ML estimates for real and hypothetical materials:

1. Na₄Li₂WNiAs₄ [I222]: ML-r2SCAN+rVV10 estimated band gap 0.18 eV
2. ZrPd₆In₅ [Cmmm]: ML-r2SCAN estimated band gap 0.00 eV